YCaZn4 (Imm2) by ML-r2SCAN -> bulk modulus 61 GPa
Cr2ZrO8 (P213, no. 198) by ML-r²SCAN+rVV10 -> bulk modulus 63 GPa
Na6Mo2O7BrF3 (P4bm, no. 100) by ML-r2SCAN -> bulk modulus 38.8 GPa
ZrSc4Zn17Pd (Immm, no. 71) by ML-r2SCAN -> bulk modulus 99 GPa
K2V6C11 (Fmmm, no. 69) by ML-r2SCAN -> bulk modulus 98 GPa
ZnV2Sb (Ama2, no. 40) by ML-r2SCAN -> bulk modulus 98 GPa
Sr9LaY2Au12 (P21/m) by ML-r2SCAN -> bulk modulus 46.3 GPa
Ba3Ta2Se8 (P2, no. 3) by ML-r²SCAN+rVV10 -> bulk modulus 39.0 GPa